Surrogate-model predictions

Within surrogate HSE06, a complex of Ga occupying one F site and N on the F sublattice at nearest-neighbour separation in fluorite CaF2 is found to have a binding energy (positive if they attract) (between neutral defects) of 4.95 eV.
A complex of an extra, interstitial Al atom and a Fe atom at an interstitial site in alpha-Al2O3 (R-3c) was studied in ML-estimated HSE06 (remark: shallow levels aren't counted), where its distance of the +3/+2 level below the conduction band equals 2.36 eV.
Within ML-HSE06, the C_In-Si_P pair in cubic InP (F-43m) is found to have a binding energy (positive if they attract) (Fermi level at mid-gap) of 1.17 eV.
A single As atom replacing Si paired with a single Zn atom replacing Si at nearest-neighbour distance in alpha-quartz SiO2 (P3221) was studied in ML-estimated HSE06, where its energy lowering upon pairing, As_Si(+1) + Zn_Si(-1) → As_Si–Zn_Si(0) equals 1.55 eV.
Within ML-predicted HSE06, Li substituting for Zr beside F at an O site in Hf0.5Zr0.5O2 in hafnia's polar orthorhombic form, with Hf and Zr in alternate (001) planes is found to have a defect-pair binding energy for F_O(+1) + Li_Zr(-3) → F_O–Li_Zr(-2) of 1.18 eV.
Within ML-HSE06, As migration by the vacancy mechanism in HfO2 (Pca21) (polar orthorhombic, on Hf's site, paired with a vacancy of Hf, charge -3) is found to have a hopping barrier for long-range diffusion of 2.59 eV.
Within ML-predicted r2SCAN, Bi on the C site paired with a C vacancy in charge state -2 in SiC (4H) is found to have a kinetic barrier to long-range diffusion of 3.91 eV.
Within estimated HSE06, the first-neighbour pair formed by Zr on the Ga sublattice and the Ca-on-Ga substitution in zinc-blende GaAs (F-43m) is found to have an energy gain upon Ca_Ga(-1) + Zr_Ga(+1) → Ca_Ga–Zr_Ga(0) of 0.3 eV.
W at a La site next to a Li atom at an interstitial site in hexagonal La2O3 (P-3m1) was studied in surrogate HSE06 (remark: shallow levels aren't counted), where its (-1/-2) level measured from the valence band maximum equals 4.58 eV.
Within ML-estimated r2SCAN, Ni in interstitial configuration in the +2 charge state in diamond is found to have a diffusion barrier of 0.93 eV.
Fe occupying one Al site adjacent to Hf occupying one Al site in rhombohedral LaAlO3 was studied in estimated HSE06 (remark: shallow levels aren't counted), where its transition level above valence band (+3/+2) equals 0.26 eV.
Within estimated r2SCAN, mobile interstitial Pd in charge state +1 in HfSiO4 (I41/amd) (zircon-type) is found to have a rate-limiting migration barrier of 0.44 eV.
Within surrogate r2SCAN, the -6 state of Cu(Ge) diffusing via V(Ge) in GeO2 (rutile) is found to have a rate-limiting migration barrier of 2.3 eV.
Within ML-HSE06, a nearest-neighbor pair of tin at a silicon site and oxygen on the silicon site in diamond cubic Si is found to have a binding energy of the neutral pair of 0.79 eV.
Within estimated r2SCAN, mobile interstitial Ti carrying total charge 0 in Si2N2O (Cmc21) (orthorhombic) is found to have an energy barrier for diffusion (excluding formation) of 0.71 eV.
Yttrium on the titanium site beside an As_O substitution in tetragonal SrTiO3 was studied in ML-HSE06, where its binding energy (positive if they attract) (As_O(+1) + Y_Ti(-1) → As_O–Y_Ti(0)) equals 0.02 eV.
Within surrogate HSE06, S substituting for O next to one Sc atom in place of a host Zr atom in monoclinic ZrO2 is found to have a binding energy of the complex formed via S_O(+6) + Sc_Zr(-1) → S_O–Sc_Zr(+5) of 1.81 eV.
Within ML-r2SCAN, Ru atom at an interstitial site carrying total charge +1 in SiGe (ordered zinc-blende) is found to have a migration energy of 0.95 eV.
One Si atom in place of a host Ga atom and one Na atom in an interstitial position on neighbouring sites in hexagonal GaN was studied in ML-estimated HSE06, where its association energy for Si_Ga(+1) + Na_i(+1) → Si_Ga–Na_i(+2) equals -0.49 eV.
Within ML-r2SCAN, interstitial N atoms in the -1 charge state in Cu2O (cuprite) is found to have a migration barrier of 1.08 eV.
Within ML-HSE06, Ti substituting for Ga beside Ti at a Ga site in beta-Ga2O3 (C2/m) is found to have a binding energy evaluated at the host's own trapped hole's level of -0.31 eV.
The Ge_Sn-In_Sn pair in rutile SnO2 was studied in estimated HSE06 (remark: shallow levels aren't counted), where its position of the +1/0 level above the VBM equals 0.26 eV.
Within ML-HSE06, Re substituting for Zn directly beside Ta occupying one Zn site in wurtzite ZnO (P63mc) (remark: shallow levels aren't counted) is found to have a +5/+4 level, VBM-referenced of 0.95 eV.
Within ML-r2SCAN, Fe migration by the interstitial mechanism in InGaAs2 (P-4m2) (ordered zinc-blende, charge 0) is found to have a hopping barrier for long-range diffusion of 0.31 eV.